These calculated values have been blurred a little, so none is exact

* zinc-blende GaAs (space group F-43m), In on Ga's site next to N on As's site: approximate HSE06 hybrid DFT binding energy E_b (neutral pair from neutral constituents, > 0 is attractive) -0.26 eV
* wurtzite zinc oxide (space group P63mc, No. 186), In_{Zn}-Cl_{O}: approximate HSE06 hybrid DFT binding energy E_b (Cl_{O}^+ + In_{Zn}^+ → (Cl_{O}-In_{Zn})^2+, > 0 is attractive) -0.9 eV
* low quartz (silica), Ge_{Si}-Al_{Si}: approximate HSE06 hybrid DFT binding energy E_b (Al_{Si}^0 + Ge_{Si}^0 → (Al_{Si}-Ge_{Si})^0, > 0 is attractive) 0.21 eV
* ordered Hf0.5Zr0.5O2 (space group Pc, No. 7), W_{Hf}-C_{O}, an ordered alloy: approximate HSE06 hybrid DFT (remark: the host may rearrange around C_O–W_Hf(+6); C_O–W_Hf(+6) may not be converged; the host may rearrange around C_O(+4)) binding energy E_b (C_{O}^4+ + W_{Hf}^2+ → (C_{O}-W_{Hf})^6+, > 0 is attractive) 0.2 eV